Estimates, from a fitted model

Each compound, then its ML-estimated Young's modulus [GPa]
IrBaNd2O6 | 132
GeRu3 | 277
Cr1.7Fe0.3GeC | 229
Pb0.2Hg0.8S | 37.3
TaS7Bi3 | 54
Ru3Cr2Zr2 | 190
Lu2C3Ru2 | 198
Ga(NiB)2 | 235
Zr4Tl2O9 | 124
Ag3Ge | 82
Ti0.56Zr0.44B2 (P6/mmm) | 551
Mn5Sn | 137
Ni2Cd3 | 104
V3P | 292
Lu2Eu2Er2Si6O21 | 175
Cr0.75Nb0.25C0.87 | 384
NbK3O4 | 37.3
InW2 | 253
SnCo3Ga7Ti | 163
Co3Mn9Si (P6_3/mmc) | 238
Ru0.2Ni0.8 | 250
Ti0.97Zr0.03N | 460
Ca4SnN4 | 123
ORh | 162
CoN4 | 100
BaCdC | 59
Pt10EuLa | 195
HgPrLi6CsTe6 | 37.4
Ti0.45W0.55C | 519
B2Hf0.2Nb0.8 (P6/mmm) | 540
Li3GaTi4 | 75
Ga6Li4S11 | 59